Predictions of a model fitted to DFT for materials that may not exist.

We ran ML-r2SCAN+U on the (111) surface of Cu5O10Nb2 (P-1) and found that its E_vac − E_VBM is 6.64 eV.
When the (001) surface of CaRbSb (P4/nmm) is calculated with ML-r2SCAN, the E_vac − E_VBM is 2.72 eV.
When the (1-10) surface of C3H5N9 (P-1) is calculated with ML-r2SCAN, the E_vac − E_VBM is 6.33 eV.
We ran ML-r2SCAN on the (0001) surface of Sr3(PO4)2 (R-3m) and found that its E_vac − E_VBM is 4.53 eV.
We ran ML-r2SCAN+U on the (311) surface of Hf2GeO6 (Pbcn) and found that its E_vac − E_VBM is 7.17 eV.
We ran ML-r2SCAN+rVV10 on the (001) surface of Al2Ca3N4 (Pnna) and found that its E_vac − E_VBM is 3.04 eV.
We ran ML-r2SCAN on the (20-1) surface of ZrIn2Si3SnO12 (C2/c) and found that its E_vac − E_VBM is 6.18 eV.
When the (10-14) surface of Al2BaS4 (R-3m) is calculated with ML-r2SCAN+D4, the E_vac − E_VBM is 5.19 eV.
We ran ML-r2SCAN+rVV10 on the (01-111) surface of Cd4NaP3 (R-3m) and found that its E_vac − E_VBM is 4.12 eV.
We ran ML-r2SCAN on the (0001) surface of AlSiSe3 (R-3) and found that its E_vac − E_VBM is 6.22 eV.
When the (20-1) surface of CaNb9As3H4O33 (C2/m) is calculated with ML-r2SCAN, the E_vac − E_VBM is 7.47 eV.
We ran ML-r2SCAN+rVV10 on the (102) surface of GaZr6NaSe3S11 (I212121) and found that its E_vac − E_VBM is 5.80 eV.
We ran ML-r2SCAN on the (001) surface of Na3SiS3 (P21/c) and found that its E_vac − E_VBM is 4.44 eV.
When the (11-20) surface of CaAlSbO (P63mc) is calculated with ML-r2SCAN+rVV10, the E_vac − E_VBM is 4.43 eV.
When the (010) surface of CaLi2Br4 (C2/m) is calculated with ML-r2SCAN+D4, the E_vac − E_VBM is 7.24 eV.
We ran ML-r2SCAN on the (110) surface of LiNiVO4 (Imma) and found that its E_vac − E_VBM is 6.01 eV.
We ran ML-r2SCAN on the (201) surface of Lu2Ba2Se5 (Cmc21) and found that its E_vac − E_VBM is 4.84 eV.
When the (112) surface of ZnH25C31N15 (I4/mmm) is calculated with ML-r2SCAN, the E_vac − E_VBM is 6.24 eV.
We ran ML-r2SCAN on the (100) surface of Zn2MgHgS4 (Pbca) and found that its E_vac − E_VBM is 6.36 eV.
We ran ML-r2SCAN+U on the (-111) surface of Cr7BiLa8Se24 (P-1) and found that its E_vac − E_VBM is 5.20 eV.
When the (110) surface of Al8Ag7TlS16 (I-4) is calculated with ML-r2SCAN, the E_vac − E_VBM is 5.84 eV.
We ran ML-r2SCAN on the (111) surface of Ce2Ba2O5 (Pbam) and found that its E_vac − E_VBM is 1.86 eV.
When the (11-20) surface of GaBeAsSe (P3m1) is calculated with ML-r2SCAN+rVV10, the E_vac − E_VBM is 5.51 eV.
We ran ML-r2SCAN+rVV10 on the (10-14) surface of Sn3SrBr8 (R-3m) and found that its E_vac − E_VBM is 6.20 eV.